Formula; Space group; System; Method; Remark; Result
ML SnS2 contacted by W(110); -; -; ML-r2SCAN+rVV10; -; unrelaxed W_sep 7.60 J m-2
Sc3NiRu2; I4/mmm; (105) surface; ML-r2SCAN; -; vacuum work function 3.75 eV
SnGe3Te4; Pmmm; -; ML-r2SCAN+rVV10; -; bulk elastic modulus 52 GPa
SrO2(001)/Te2O5(100) interface; -; -; ML-r2SCAN+rVV10 with HSE06 band edges; -; valence-band offset (film minus the substrate) 1.76 eV
MnAuAl; F-43m; -; ML-r2SCAN; -; shear modulus of elasticity 29.8 GPa
AgThTe2; P21/c; -; ML-r2SCAN; -; heat of formation -0.97 eV per atom
Co2Ni3Ag10; I4/mmm; Ag migration by the vacancy mechanism, path: the easiest; ML-r2SCAN on a learned potential's paths; -; migration barrier 0.45 eV
amorphous Ta2O5/SrO-doped TeO2 (14.3 mol% Ta2O5 and 10.3 mol% SrO); -; -; ML-r2SCAN; a learned potential made the glass; predicted band gap including tail states 2.64 eV
Mn2SnWO8; Cmmm; -; ML-r2SCAN+U and HSE06; -; εs 21.0
InHfSbS5; C2/m; -; ML-HSE06; -; predicted band gap 1.57 eV
Ti11Be2N11; Fd-3m; -; ML-PBEsol; -; ρ(300 K) 34.0 μΩ·cm
a-HfSiO4/Bi3Tl interface; -; -; ML-r2SCAN; "a learned potential made the glass; this method failed a lab check"; effective work function 4.24 eV
Pb2RuCl6; R-3; -; ML-r2SCAN+rVV10; -; predicted band gap 1.26 eV
wolfram (W); -; dilute-limit Mo incorporation; ML-r2SCAN; -; enthalpy of solution from the pure element -0.11 eV
Mg3ZnO4; I4/mmm; F at an interstitial site (F_i); an ML model of the study of a defect (r2SCAN, against HSE06's band edges, with one trapped carrier's self-interaction removed); further charges may be stable; defect formation energy at mid-gap under the most favorable growth conditions 4.07 eV
Cu3In2CoO6; P63/mcm; -; ML-r2SCAN+U; -; bulk elastic modulus 157 GPa
Sc8Ni2In (101) surface; C2/m; -; ML-r2SCAN; -; specific surface energy 1.36 J m-2
MgGaAlSiAs4; I-4; -; ML-r2SCANh; without LO-TO splitting; top zone-centre optical mode 399 1/cm
RbPuSe4; P4/nbm; -; ML-HSE06; -; predicted band gap 1.50 eV
Rb2V2As2WO11; Pmmm; -; ML-r2SCAN+U; without LO-TO splitting; top zone-centre optical mode 965 1/cm
La4C2I5; R3m; -; ML-r2SCAN+rVV10; -; bulk elastic modulus 27.7 GPa
GdSi contact to GaN(10-10); -; -; ML-r2SCAN with HSE06 band edges; "this method failed a lab check; 4f levels left out"; electron barrier height 0.91 eV
AuGa contact to 6H-SiC(000-1); -; -; ML-r2SCAN; -; energy per unit interface area 1.56 J m-2
Sn(110)/Lu2Si2O7(110) stack; -; -; ML-r2SCAN+rVV10 with HSE06 band edges; this method failed a lab check; electron barrier height 2.48 eV